Machine-learning estimates, not calculations

hexagonal WC (10-10) grown on hexagonal MoC (11-20)
functional: ML-r²SCAN+rVV10
interface separation energy: 4.9 J/m2

cubic HfIr3 (100) grown on tetragonal Zr3Te (100)
functional: ML-r²SCAN+rVV10
interface separation energy: 4.9 J/m2

cubic Nb (111) grown on hexagonal Sc5Ge3 (0001)
functional: ML-r²SCAN+rVV10
interface separation energy: 3.7 J/m2

tetragonal V3B2 (201) grown on tetragonal Pt2Si (112)
functional: ML-r²SCAN+rVV10
interface separation energy: 4.1 J/m2

diamond-structured C (110) with a Cr (110) overlayer
functional: ML-r²SCAN+rVV10
remark: this method failed its lab check
work of interfacial separation per unit area: 5.9 J/m2

rhombohedral Bi3Se4 (0001) grown on cubic SrTiO3 (110)
functional: ML-r²SCAN+rVV10
remark: this method failed a lab check: work of separation
interface separation energy: 0.3 J/m2

Pm-3m Ni3Si(100) on R-3m B(01-12)
functional: ML-r²SCAN+rVV10
remark: this method failed a lab check: work of separation
interface separation energy: 4.6 J/m2

trigonal PtSe2 (0001) grown on rhombohedral NaNO3 (0001)
functional: ML-r²SCAN+rVV10
remark: this method failed a lab check: work of separation
interface separation energy: 0.2 J/m2

hexagonal Pt2Ge (10-11) grown on cubic LiGa (110)
functional: ML-r²SCAN+rVV10
interface separation energy: 2.6 J/m2

orthorhombic FeSe2 (001) grown on cubic Li2O (111)
functional: ML-r²SCAN+rVV10
interface separation energy: 0.4 J/m2

MoC (10−10) with an Os (0001) overlayer
functional: ML-r²SCAN+rVV10
remark: this method has passed no lab check, and failed one on pairs that react
work of interfacial separation per unit area: 5.4 J/m2

cubic AcH2 (111) grown on cubic GaAs (111)A
functional: ML-r²SCAN+rVV10
remark: this method failed a lab check: work of separation
interface separation energy: 1.5 J/m2

Ibam Ba2ZnAs2(010) on I4/mmm Na2HgO2(001)
functional: ML-r²SCAN+rVV10
interface separation energy: 0.6 J/m2

cubic LaS (100) grown on cubic CuAu3 (111)
functional: ML-r²SCAN+rVV10
interface separation energy: 1.9 J/m2

Pnma ZrPtGe(100) on Fm-3m Pb(100)
functional: ML-r²SCAN+rVV10
interface separation energy: 2.2 J/m2

cubic Pd (111) grown on hexagonal Pd2Ge (11-21)
functional: ML-r²SCAN+rVV10
interface separation energy: 3.5 J/m2

orthorhombic Cu2GeTe3 (121) grown on hexagonal Nb3Te4 (10-10)
functional: ML-r²SCAN+rVV10
interface separation energy: 0.9 J/m2

tetragonal FePt (001) grown on orthorhombic CaZrO3 (001)
functional: ML-r²SCAN+rVV10
remark: this method failed a lab check: work of separation
interface separation energy: 2 J/m2

cubic Co2FeGa (100) grown on cubic Cr (110)
functional: ML-r²SCAN+rVV10
interface separation energy: 4 J/m2

cubic CeO2 (110) grown on cubic C (111)
functional: ML-r²SCAN+rVV10
interface separation energy: 1.5 J/m2

Fd-3m TiW(111) [bcc (111)] on Pm-3m Cu3Au(111)
functional: ML-r²SCAN+rVV10
interface separation energy: 3.4 J/m2

orthorhombic CrB (010) grown on monoclinic As2S3 (010)
functional: ML-r²SCAN+rVV10
remark: this method failed a lab check: work of separation
interface separation energy: 2.7 J/m2

cubic ScRh3 (100) grown on cubic LaMg3 (100)
functional: ML-r²SCAN+rVV10
interface separation energy: 3.7 J/m2

tetragonal TaRu (101) grown on orthorhombic Cu3Al (100)
functional: ML-r²SCAN+rVV10
interface separation energy: 4 J/m2

cubic CaO (100) grown on cubic BaS (100)
functional: ML-r²SCAN+rVV10
interface separation energy: 0.4 J/m2

Co(0001) on LiCl(110) (rock salt structure)
functional: ML-r²SCAN+rVV10
remark: this method failed a lab check: a work of adhesion's change between two substrates
work of interfacial separation per unit area: 0.6 J/m2

MoO3 (100) with a Bi (0001) overlayer
functional: ML-r²SCAN+rVV10
remark: this method failed a lab check: a work of adhesion's change between two substrates
work of interfacial separation per unit area: 0.5 J/m2

cubic Rb2S (110) grown on orthorhombic GdGaO3 (001)
functional: ML-r²SCAN+rVV10
interface separation energy: 1 J/m2

tetragonal Ta3B2 (100) grown on cubic C (111)
functional: ML-r²SCAN+rVV10
remark: this method failed a lab check: work of separation
interface separation energy: 5.4 J/m2

cubic Th (110) grown on tetragonal NbAs (103)
functional: ML-r²SCAN+rVV10
interface separation energy: 2.8 J/m2

cubic Ni3Si (100) grown on hexagonal MoSe2 (0001)
functional: ML-r²SCAN+rVV10
remark: this method failed a lab check: work of separation
interface separation energy: 1.7 J/m2

trigonal SrMg2Bi2 (0001) grown on rhombohedral RbSmSe2 (10-14)
functional: ML-r²SCAN+rVV10
interface separation energy: 0.7 J/m2